Within ML-r2SCAN, TiCr (space group P4/nmm) is found to have a max. plasma freq. of 4.44 eV.